# Values estimated by a neural network

- Ni2V2O7 (P21/c): ML-HSE06 electronic permittivity 4.43